amorphous Si71Al29 oxynitride with 28% N by ML-DFT-r2SCAN (remark: a learned potential made the glass) → formation energy -2.35 eV/atom
BeS (10-12) surface (space group P63mc, hexagonal) by ML-r2SCAN+rVV10 → ionization potential 6.71 eV